Estimated by a model fitted to DFT

Pm-3m TiRe(110) on P-4m2 Ga2AsP(112) [zincblende (110)] was studied in surrogate r2SCAN+rVV10 (remark: this method failed a lab check: work of separation), where its interfacial work of separation equals 3.27 J m-2.

Within surrogate r2SCAN+rVV10, sodium bromide (110) grown on CuRhO2(01-12) is found to have an interfacial work of separation of 1.13 J m-2.

Within surrogate r2SCAN+rVV10, tin(110) grown on nickel antimonide (10-10) is found to have an interfacial work of separation of 1.44 J m-2.

Ti3Se4(11-20) grown on MgCu2(100) was studied in surrogate r2SCAN+rVV10, where its interfacial work of separation equals 1 J m-2.